Estimates from a network trained on simulations for possibly hypothetical materials

| formula | symmetry | system | method | remark | result |
|---|---|---|---|---|---|
| monoclinic Mg$_3$Y$_2$GeS$_4$(010) | Cm | - | ML-r2SCAN meta-GGA | - | VBM depth below vacuum 4.08 eV |
| Ba4AlTaO8 | P21/c | - | ML-r2SCAN meta-GGA | - | hole effective mass m$_p$* 9.8 m_0 |
| monoclinic Ta$_2$ReO$_6$ | C2/m | - | ML-HSE06 hybrid DFT | - | estimated band gap 0.95 eV |
| trigonal Ba$_3$Fe$_3$NbGe$_2$O$_{14}$ | P321 | - | ML-r2SCAN+U | without LO-TO splitting | maximum zone-center phonon frequency (no LO-TO splitting) 848 cm⁻¹ |
| a-MgO–Bi$_2$O$_3$–Nb$_2$O$_5$ (63 mol% MgO, 26 mol% Bi$_2$O$_3$, 11 mol% Nb$_2$O$_5$) | - | - | ML-r2SCAN with HSE06's shift | a learned potential made the glass; this method failed a lab check | estimated Tauc band gap 3.65 eV |
| a-In$_2$O$_3$–ZnO–Ga$_2$O$_3$–SnO$_2$ (31.2 mol% In$_2$O$_3$, 34.8 mol% ZnO, 13.8 mol% Ga$_2$O$_3$, 20.3 mol% SnO$_2$) | - | - | ML-r2SCAN+rVV10 | a learned potential made the glass | Young's modulus of elasticity 109 GPa |
| monoclinic Li$_{12}$MnO$_7$ | C2 | - | ML-r2SCAN+U | - | shear modulus 61 GPa |
| Ac2MgGeS6 | C2/m | - | ML-HSE06 hybrid DFT | - | formation energy from the elements -1.61 eV atom⁻¹ |
| Cmc21 ZrGeTe4(010) on Fm-3m CaF2(110), fit 2 | - | - | ML-r2SCAN+rVV10 with HSE06 band edges | - | valence band lineup (ZrGeTe$_4$ measured from CaF$_2$) 4.38 eV |
| PtPb$_4$ on a c-BN(001) substrate | - | - | ML-r2SCAN with HSE06 band edges | this method failed a lab check | electron barrier height 3.07 eV |
| CdBe4S5 | I-4 | (120) surface | ML-r2SCAN+rVV10 | - | VBM depth below vacuum 6.61 eV |
| monoclinic Rb$_2$SrPb$_2$S$_4$ | C2/m | - | ML-HSE06 hybrid DFT | - | estimated band gap 1.91 eV |
| triclinic TaReO$_6$ | P1 | - | ML-r2SCAN+rVV10 | - | formation energy from the elements -2.30 eV atom⁻¹ |
| tetragonal V$_2$CoAu$_2$ | I4/mmm | - | ML-r2SCAN meta-GGA | - | shear modulus 46.9 GPa |
| Zr in Ni at 400 K | - | - | ML-r2SCAN meta-GGA | - | grain boundary segregation free energy -1.16 eV |
| Rh$_3$Te$_2$ on a β-Ga$_2$O$_3$(001) substrate | - | - | ML-r2SCAN meta-GGA | - | energy per unit interface area 1.38 J/m2 |
| a-HfSiO$_4$–FeRu interface | - | - | ML-r2SCAN meta-GGA | a learned potential made the glass; this method failed a lab check | effective work function 4.58 eV |
| rhombohedral CaSnRuO$_5$ | R$\bar{3}$m | - | ML-r2SCAN meta-GGA | - | formation energy from the elements -1.86 eV atom⁻¹ |
| rhombohedral NaSrB$_9$O$_{15}$ | R3c | - | ML-r2SCAN meta-GGA | - | average electron effective mass 0.64 m_0 |
| orthorhombic KNa$_2$BS$_3$ | Pmmn | - | ML-r2SCAN+rVV10 | - | formation energy from the elements -1.15 eV atom⁻¹ |
| Si$_{0.5}$Ge$_{0.40625}$Sn$_{0.09375}$/Si$_{1-x}$Ge$_x$ (x = 0.625) heterostructure grown on Ge(110) | - | - | ML-HSE06 + spin-orbit coupling | this method failed a lab check | valence band lineup (Si$_{0.5}$Ge$_{0.40625}$Sn$_{0.09375}$ measured from Si$_{0.375}$Ge$_{0.625}$) -0.01 eV |
| tetragonal Mg$_5$CBi$_2$(100) | P4/mbm | - | ML-RPBE | - | ΔE_H (RPBE) -0.31 eV |
| YAg(110)/cubic Dy(110), lattice match 2 | - | - | ML-r2SCAN+rVV10 | this method failed a lab check | work of interfacial separation 2.11 J/m2 |
| ZnO/In0.125Al0.3125Ga0.5625N on Al0.0625Ga0.9375N(10−10) | - | - | ML-HSE06 + spin-orbit coupling | this method failed a lab check | conduction band lineup (In$_{0.125}$Al$_{0.3125}$Ga$_{0.5625}$N measured from ZnO) 0.33 eV |